{"compound": "ErGa3/GaAs(100)", "method": "ML-r2SCAN with HSE06 band edges", "remark": "this method failed a lab check; 4f levels left out", "Ec − EF at the interface [eV]": 0.36}
{"compound": "glassy Al0.4Si0.38Sr0.22Ox", "method": "ML-r2SCAN+rVV10", "remark": "a learned potential made the glass", "mass per unit volume [g cm⁻³]": 3.06}
{"compound": "monoclinic FeO15Sr5Ti4", "space_group": "C2/m, no. 12", "method": "ML-r2SCAN+U and HSE06", "electronic part of the relative permittivity (εel)": 5.64}
{"compound": "tetragonal MoNb2O6", "space_group": "P4_2/mnm, no. 136", "method": "ML-r2SCAN+U", "hole eff. mass [m₀]": 1.49}
{"compound": "orthorhombic Fe3Sc", "space_group": "Pmma, no. 51", "system": "(1 1 1) slab", "method": "ML-r2SCAN", "work function Φ [eV]": 3.56}
{"compound": "orthorhombic TaTe5", "space_group": "Cmcm, no. 63", "system": "(0 1 0) slab", "method": "an ML model of the study of adsorption in HSE06+D4 (starting from r2SCAN's structures)", "energy of adsorption of CO from the D4-corrected HSE06 hybrid functional [eV]": -0.21}
{"compound": "Bi3Se4(0001) (R-3m) on a TlI(010) (Cmcm) substrate", "method": "ML-r2SCAN+rVV10 with HSE06 band edges", "remark": "this method failed a lab check", "Ec − EF at the interface [eV]": 1.52}
{"compound": "rhombohedral Br8MnPb3", "space_group": "R-3m, no. 166", "method": "ML-r2SCAN+U+rVV10", "conduction-band effective mass [m₀]": 0.48}
{"compound": "orthorhombic AgNbRb2S4", "space_group": "Fddd, no. 70", "system": "S_{i} defect", "method": "ML-r2SCAN+rVV10 with HSE06 band edges", "remark": "further charges may be stable", "(+1/0) charge transition level above the VBM [eV]": 0.21}
{"compound": "SrBeIn", "space_group": "P63/mmc", "system": "(0001) surface", "method": "ML-RPBE", "ΔE_H (RPBE) [eV]": -0.50}
{"compound": "DySn4GeBO13", "space_group": "P-1", "method": "ML-B3LYP", "remark": "without LO-TO splitting", "highest phonon wavenumber at q = 0 (without LO–TO splitting) [1/cm]": 955}
{"compound": "InP/Hg0.125Cd0.875S0.6875Se0.3125 heterostructure grown on InP(110)", "method": "ML-HSE06+SOC", "remark": "this method failed a lab check", "ΔEc (Hg0.125Cd0.875S0.6875Se0.3125 relative to InP) [eV]": -0.37}
{"compound": "monoclinic O18RuTe3Y5", "space_group": "C2, no. 5", "method": "ML-r2SCAN+rVV10", "G-modulus [GPa]": 75}
{"compound": "ZnF2(110) (P4_2/mnm)/CuInSe2(101) (I-42d)", "method": "ML-r2SCAN+rVV10", "remark": "this method failed a lab check", "W_sep [J m⁻²]": 0.65}
{"compound": "glassy Ge0.81Cu0.19", "method": "ML-r2SCAN", "remark": "a learned potential made the glass", "mass per unit volume [g cm⁻³]": 5.74}
{"compound": "triclinic HgO7S2", "space_group": "P-1, no. 2", "method": "ML-r2SCAN", "bulk elastic modulus [GPa]": 21.6}
{"compound": "ScTi5N5", "space_group": "C2/m", "method": "ML-r2SCAN", "electrical resistivity at 300 K [uOhm cm]": 38.6}
{"compound": "CaGeSeO6", "space_group": "P-6c2", "method": "ML-r2SCAN", "remark": "without LO-TO splitting", "highest phonon wavenumber at q = 0 (without LO–TO splitting) [1/cm]": 752}
{"compound": "Na0.5K0.5TaO3/LaInO3 heterostructure grown on PbZrO3(001)", "method": "an ML model of a dielectric-dependent hybrid+SOC", "remark": "this method failed a lab check", "ΔEc (LaInO3 relative to K0.5Na0.5TaO3) [eV]": 1.18}
{"compound": "tetragonal Ge5In30La2Sr3", "space_group": "I4/mcm, no. 140", "method": "ML-r2SCAN", "bulk elastic modulus [GPa]": 45.3}
{"compound": "CaSi(BO3)2", "space_group": "R-3", "system": "P on Si's site, in the growth that favours it most", "method": "ML-r2SCAN with HSE06 band edges", "remark": "further charges may be stable", "formation energy (EF = Eg/2) [eV]": 1.52}
{"compound": "orthorhombic BiF5Sr", "space_group": "Pbcm, no. 57", "method": "ML-HSE06", "electronic part of the relative permittivity (εel)": 2.58}
{"compound": "Bi2CoMnO6", "space_group": "C2/c", "method": "ML-r2SCAN+U and PBEsol+U", "electronic part of the relative permittivity (εel)": 9.2}
{"compound": "tetragonal As2Ru3", "space_group": "P-4m2, no. 115", "method": "ML-r2SCAN+rVV10", "ΔHf [eV per atom]": -0.14}